Machine-learning estimates, not calculations

Formula; Theory; Remark; Ideal work of separation [J/m²]
P63/mmc Co(0001) on C2/c Ba2ZnO3(001); estimated r2SCAN+rVV10; this method failed a lab check: work of separation; 1.15
P-6m2 NbN(10-10) on I4/mmm MoSi2(101); estimated r2SCAN+rVV10; -; 2.54
Gd2BiO2(103) on a CaMg2N2(0001) substrate; estimated r2SCAN+rVV10; this method failed a lab check: work of separation; 0.86
InPS4(100) on a GdGaO3(110) substrate; estimated r2SCAN+rVV10; -; 0.62
LiPd(10-10) on a Cs2S(001) substrate; estimated r2SCAN+rVV10; this method failed a lab check: work of separation; 1.01
HfW2(111) on a LuS(100) substrate; estimated r2SCAN+rVV10; -; 2.53
K(111) on a trigonal La2O3(0001) substrate; estimated r2SCAN+rVV10; this method failed a lab check: work of separation; 0.33
Ta2Si(112) on a Lu(0001) substrate; estimated r2SCAN+rVV10; -; 3.7
Pbcn W2C(010) on P63/mmc Ti2GaC(0001); estimated r2SCAN+rVV10; -; 5.13
Pm-3m TiRe(111) on R-3m KErS2(10-14); estimated r2SCAN+rVV10; this method failed a lab check: work of separation; 1.49
CuAl(11-2) on a CoSn2(101) substrate; estimated r2SCAN+rVV10; -; 2.09
cubic CdSe(110) on a ZnSnSb2(100) substrate; estimated r2SCAN+rVV10; -; 0.48
R-3m PdCoO2(01-12) on P-6m2 NbN(10-11); estimated r2SCAN+rVV10; -; 3.5
NdPt2(110) on a Tc(0001) substrate; estimated r2SCAN+rVV10; -; 3.58
NbGa3(112) on a CuAlS2(110) substrate; estimated r2SCAN+rVV10; this method failed a lab check: work of separation; 1.2
AuZn(100) on a Mo(111) substrate; estimated r2SCAN+rVV10; -; 3.66
Nb3Te4(10-10) on a Ti2AlN(0001) substrate; estimated r2SCAN+rVV10; -; 2.3
Hf5Te4(100) on a V2GaC(0001) substrate; estimated r2SCAN+rVV10; -; 2.1
Lu2Ti2O7(100) on a Sr2Ge(100) substrate; estimated r2SCAN+rVV10; -; 1.06
Ac(111) on a ZnSe(110) substrate; estimated r2SCAN+rVV10; this method failed a lab check: work of separation; 1.44
Fd-3m LuRh2(100) on Fm-3m Pd(100); estimated r2SCAN+rVV10; -; 4.17
TiAl(101) on a Sb2TeSe2(0001) substrate; estimated r2SCAN+rVV10; this method failed a lab check: work of separation; 1
P63/mcm Y5Si3(0001) on P4/mmm FeNi(101); estimated r2SCAN+rVV10; -; 3.1
Li(100) on a CoB(210) substrate; estimated r2SCAN+rVV10; -; 2.45